Surrogate-model predictions

* monoclinic ZrO2, complex of one Te atom in place of a host O atom and the Ta_Zr substitutional defect at nearest-neighbour separation: estimated HSE06 (remark: shallow levels aren't counted) thermodynamic -1/-2 level above the valence band 5.1 eV